Estimated by a model fitted to DFT

| formula | case | method | binding energy for E_F pinned at the conduction band's bottom [eV] |
|---|---|---|---|
| monoclinic HfO2 | Li_i interstitial next to interstitial nitrogen | estimated HSE06 | 0.75 |